| crystal | symmetry | method | E<sub>form</sub> [eV per atom] |
|---|---|---|---|
| Fe<sub>5</sub>S<sub>8</sub> | P4<sub>3</sub>32, No. 212 | ML-r²SCAN+rVV10 | -0.45 |
| Sr<sub>2</sub>Ir<sub>3</sub> | Cmce, No. 64 | ML-DFT (r2SCAN) | -0.34 |
| CuPd3Ge2 | P-62m | ML-DFT (r2SCAN) | -0.35 |
| Mn2AsP3Au4 | Cm | ML-DFT (r2SCAN) | -0.16 |
| Pd<sub>3</sub>O<sub>8</sub> | P-1, No. 2 | ML-DFT (r2SCAN) | -0.17 |
| TaV2Mo2 | R-3m | ML-DFT (r2SCAN) | -0.10 |
| HfMoAs | Immm, No. 71 | ML-DFT (r2SCAN) | -0.66 |
| CrTaN<sub>2</sub> | P6<sub>2</sub>22, No. 180 | ML-DFT (r2SCAN) | -0.97 |
| Al<sub>4</sub>SiO<sub>8</sub> | P2<sub>1</sub>, No. 4 | ML-r²SCAN+U | -3.23 |
| Ce<sub>2</sub>Cr<sub>5</sub>Cu<sub>4</sub>Ge<sub>5</sub> | R3, No. 146 | ML-DFT (r2SCAN) | -0.28 |
| RbV<sub>3</sub>Sn<sub>3</sub>O<sub>11</sub> | P2<sub>1</sub>, No. 4 | ML-r²SCAN+U | -2.13 |
| Mn<sub>2</sub>Si<sub>3</sub>Se<sub>6</sub>O<sub>3</sub> | P4/mmm, No. 123 | ML-DFT (r2SCAN) | -1.27 |